Machine-learning estimates, not calculations

Pm-3m TiRu(111) on I4/mcm Ta2Ni(110) by ML-r2SCAN+rVV10 → work of separation 5.08 J/m²
tetragonal silver indium selenide (101)/rhombohedral RbErO2(0001) by ML-r2SCAN+rVV10 → work of separation 0.35 J/m²
Pm-3m SrMnO3(110) on R-3m CaCN2(01-12) by ML-r2SCAN+rVV10 → work of separation 1.02 J/m²
P63/mmc Ti2GaN(0001) on F-43m ZnSe(111)A by ML-r2SCAN+rVV10 (remark: this method failed a lab check: work of separation) → work of separation 2.33 J/m²
rock-salt thorium monoselenide (100)/tetragonal magnesium fluoride (100) by ML-r2SCAN+rVV10 (remark: this method failed a lab check: work of separation) → work of separation 0.56 J/m²
tetragonal BaNb7O9(001)/cubic lanthanum monoselenide (100) by ML-r2SCAN+rVV10 → work of separation 2.36 J/m²
orthorhombic dinickel germanide (100)/fluorite calcium fluoride (110) by ML-r2SCAN+rVV10 (remark: this method failed a lab check: work of separation) → work of separation 0.72 J/m²
hexagonal dihafnium sulfide (0001)/tetragonal Nb4O5(201) by ML-r2SCAN+rVV10 → work of separation 3.6 J/m²
orthorhombic tetraindium triselenide (010)/tetragonal barium tungstate (001) by ML-r2SCAN+rVV10 → work of separation 0.24 J/m²
orthorhombic zirconium monosilicide (001)/fcc aluminum(100) by ML-r2SCAN+rVV10 → work of separation 2.32 J/m²
orthorhombic ruthenium diboride (001)/bcc niobium(110) by ML-r2SCAN+rVV10 → work of separation 4.4 J/m²
cubic silicon(111)/rhombohedral KNdTe2(0001) by ML-r2SCAN+rVV10 → work of separation 0.39 J/m²
tetragonal pentatantalum trisilicide (110)/fcc gold(110) by ML-r2SCAN+rVV10 → work of separation 3.88 J/m²
Im-3m Nb(110) on I4/mmm Na2HgO2(001) by ML-r2SCAN+rVV10 (remark: this method failed a lab check: work of separation) → work of separation 4.03 J/m²
tetragonal titanium trialuminide (112)/orthorhombic Ir2Si(010) by ML-r2SCAN+rVV10 → work of separation 4.45 J/m²
orthorhombic BaPd(010)/tetragonal niobium phosphide (101) by ML-r2SCAN+rVV10 → work of separation 1.95 J/m²
tetragonal MnGa(001)/orthorhombic barium germanate (001) by ML-r2SCAN+rVV10 (remark: this method failed a lab check: work of separation) → work of separation 0.86 J/m²
hexagonal lithium peroxide (0001)/ilmenite-type calcium stannate (0001) by ML-r2SCAN+rVV10 → work of separation 1.59 J/m²
orthorhombic SrSn(010)/rhombohedral RbSmSe2(0001) by ML-r2SCAN+rVV10 (remark: this method failed a lab check: work of separation) → work of separation 0.27 J/m²
cubic LaMg(100)/tetragonal Sr2ZnN2(001) by ML-r2SCAN+rVV10 (remark: this method failed a lab check: work of separation) → work of separation 1.93 J/m²
rhombohedral PdCoO2(0001)/hexagonal barium nickelate (10-10) by ML-r2SCAN+rVV10 (remark: this method failed a lab check: work of separation) → work of separation 1.79 J/m²
tetragonal zirconia(100)/cubic strontium telluride (100) by ML-r2SCAN+rVV10 → work of separation 0.55 J/m²
Fd-3m MgIn2S4(100) on R-3m KLaO2(10-14) by ML-r2SCAN+rVV10 → work of separation 0.7 J/m²
F-43m BP(110) on P21/c Sr2B2O5(001) by ML-r2SCAN+rVV10 → work of separation 0.45 J/m²